Estimates, from a fitted model

# ML-estimated microhardness [gigapascals]; ML-estimated average atomic volume [Å³]; ML-estimated Debye θ [K]
hexagonal Sn3NiHf5 (P63/mcm): 4.87, 20, 273
Ni0.1Mo0.9: 6.8, 15.2, 425
Cu0.96Ge0.04: 3.84, 11.8, 344
GdMn2Ga2: 4.19, 18.4, 300
hexagonal Ga4SiC4 (P63mc): 10.0, 12.3, 587
cubic Pt0.83Rh0.17 (Fm-3m): 0.78, 14.9, 253
cubic HfZr0.92Ti0.08WC3 (Fm-3m): 24.4, 11.7, 585
Rh2Al: 5.1, 13.7, 382